# Machine-learning estimates for materials that may not exist

* Cs4Fe3TeO12 (space group No. 2): ML-r2SCAN+U+rVV10 log moment slope with log volume 0.08
* Ga2Si2Ni6GeAsPd6 (space group C2): ML-r2SCAN interband ε2 (0.5 eV) 51